Values estimated by a neural network for real and hypothetical materials:

ML-DFT-r2SCAN run on Ir3Sn2 (P-3m1), (0001) surface finished: work function = 4.79 eV
ML-DFT-PBEsol run on Zr16Fe4Si7Ni12Ge21 (Pm) finished: estimated VBM–CBM gap = 0.00 eV